Q: What does ML-r²SCAN give for CdPbCs2O4 (I-4)?
A: The electron band mass is 0.39 m_e.